Surrogate-model predictions

Within estimated DFT (r2SCAN), Sb migration by the interstitial mechanism in LaAlO3 (R-3c) (rhombohedral, charge -1) is found to have a migration barrier of 0.89 eV.